Machine-learning estimates, not calculations

At the estimated r2SCAN+rVV10 level, the cubic RbCl(100)/orthorhombic LiC(011) interface shows a work of interfacial separation of 0.31 J/m².
According to estimated r2SCAN+rVV10, the cubic Ir(111)/monoclinic CoGe(110) interface has a work of interfacial separation of 4.25 J/m².
According to estimated r2SCAN+rVV10, the orthorhombic PtF4(100)/rhombohedral ZnSnF6(01-12) interface has a work of interfacial separation of 1.02 J/m².
According to estimated r2SCAN+rVV10, the anti-ThCr2Si2-type Gd2BiO2(103)/fcc Au(100) interface has a work of interfacial separation of 1.45 J/m².
At the estimated r2SCAN+rVV10 level, the 1T'-MoTe2(001)/β-Ba2TiO4(010) interface (remark: this method failed a lab check: work of separation) shows a work of interfacial separation of 0.33 J/m².
According to estimated r2SCAN+rVV10, the rock-salt TbN(100)/tetragonal PrSF(001) interface has a work of interfacial separation of 0.88 J/m².
At the estimated r2SCAN+rVV10 level, P21/m MoTe2(001) on Fm-3m Mg2Sn(111) (remark: this method failed a lab check: work of separation) shows a work of interfacial separation of 0.59 J/m².
At the estimated r2SCAN+rVV10 level, the cubic VN(100)/tetragonal PbTiO3(100) interface (remark: this method failed a lab check: work of separation) shows a work of interfacial separation of 2.46 J/m².
According to estimated r2SCAN+rVV10, the tetragonal XeF2(101)/cuprite Cu2O(110) interface has a work of interfacial separation of 1.38 J/m².
According to estimated r2SCAN+rVV10, the tetragonal MnO2(101)/orthorhombic AlInN2(010) [wurtzite (10-10)] interface has a work of interfacial separation of 1.66 J/m².
At the estimated r2SCAN+rVV10 level, the monoclinic Nb2O5(100)/cubic ZnSe(110) interface shows a work of interfacial separation of 0.45 J/m².
At the estimated r2SCAN+rVV10 level, TiAl(101) on YAlO3(001) (orthorhombic perovskite structure) (remark: this method failed a lab check: a work of adhesion's change between two substrates) shows a work of separation (WoS) of 1.7 J/m².